Neither calculated nor measured, every value below is a machine-learned model's estimate of what the named method would find. Some random noise has been added.

The surrogate r2SCAN meta-GGA data give the segregation energy for N substituting for Si at the buried interface of K-covered Si (100) (remark: an idealized interface) as -1.8 eV.
We consider one Zr atom in an interstitial position sitting between the a-Zr0.9Al0.1O1.95 film and the Si (100) surface (remark: an idealized interface; a learned potential made the glass), for which the surrogate r2SCAN meta-GGA segregation energy (energy change on moving the dopant from inside the semiconductor to its most stable interface site) is -0.91 eV.
In this work, the segregation energy (minimum dopant energy over interface sites minus its energy within the semiconductor) for a single Pd interstitial sitting between the Rh2Si (Co2Si type) film and the Si (110) surface (remark: an idealized interface) at the surrogate r2SCAN meta-GGA level is -1.71 eV.
For a system consisting of one Zn atom in an interstitial position located at the SiGe (110)/Sb boundary (remark: an idealized interface), the surrogate r2SCAN meta-GGA segregation energy (dopant energy at the best interface site minus that inside the semiconductor) is about -1.6 eV.
The table lists the surrogate r2SCAN meta-GGA interfacial segregation energy (energy at the preferred interface site, taking the semiconductor interior as zero) for the Ni3Si (Cu3Au type)/SiGe (100) heterointerface hosting one Te atom in place of a host Si atom (remark: an idealized interface) as -2.0 eV.
With surrogate r2SCAN meta-GGA, the segregation energy per atom (most stable interface position minus a position inside the semiconductor) for the N_Si substitutional defect at the buried interface of a-Ta0.6Si0.4O2.3-covered Si (100) (remark: an idealized interface; a learned potential made the glass) is -1.5 eV.
Using surrogate r2SCAN meta-GGA, we find that the interface segregation energy for Ru at an interstitial site at the interface of Si (100) with an overlayer of Ta (remark: an idealized interface) is -2.3 eV.
Surrogate r2SCAN meta-GGA puts the interface segregation energy for Se on a host lattice site sitting between the TiAl2 film and the Si (110) surface (remark: an idealized interface) at about -2.4 eV.
The predicted bulk-to-interface transfer energy (dopant energy at the best interface site minus that in the semiconductor) for the a-SiO1.22N0.52/SiGe (100) interface with the Fe interstitial (remark: an idealized interface; a learned potential made the glass), using surrogate r2SCAN meta-GGA, is about -0.5 eV.
Checked the surrogate r2SCAN meta-GGA dopant segregation energy for a single Sc interstitial at the interface of MoIr3 on SiGe (100) (remark: an idealized interface) and got -3.4 eV.
Based on surrogate r2SCAN meta-GGA, the bulk-to-interface segregation energy for an interface between Be and Ge (111) containing N occupying one Ge site (remark: an idealized interface) is estimated at about -1.57 eV.
This section concerns one Al atom in place of a host Si atom at the ZrAg/Si (100) interface (remark: an idealized interface), whose interfacial dopant segregation energy in surrogate r2SCAN meta-GGA is -1.6 eV.
